| Formula | Symmetry | System | Functional | Surface energy [J/m2] |
|---|---|---|---|---|
| SrFe$_2$O$_4$ | No. 4 | (100) facet | ML-r2SCAN+U | 1.01 |
| CaGeSeO$_6$ | No. 149 | (10-11) facet | ML-DFT (r2SCAN) | 0.97 |